Estimates, from a fitted model

# ML-estimated band gap [electron volts]; ML-estimated bulk modulus B [gigapascals]; ML-estimated Young's modulus [GPa]; ML-estimated Debye temperature [K]; ML-estimated thermal conductivity [W/(m K)]
N4 Ti3 | 0.89 252 370 770 7.1
Tl₀.₀₄Bi₀.₉₆SeBr | 1.50 24.0 28 130 0.70
C3 Fe1 N4 Sr1 | 3.26 45.6 56 340 3.66
Cd1 Ce1 Cs1 S3 | 2.67 28.1 39 190 0.99
Sr4Ta2WO12 | 3.92 119 160 390 1.43
Nd₀.₈₄Bi₁.₁₆O₃ | 2.85 74 90 270 1.37
Ba2Sb2Te3O2 | 1.17 32.0 47 180 0.94
O1 Zn3 | 1.26 79 80 290 13.6